Machine-learning estimates, not calculations

When S on O's site next to Y on Hf's site in monoclinic HfO2 is calculated with ML-HSE06 (remark: shallow levels aren't counted), the +1/-1 transition level relative to the CBM (downward) is 3.4 eV.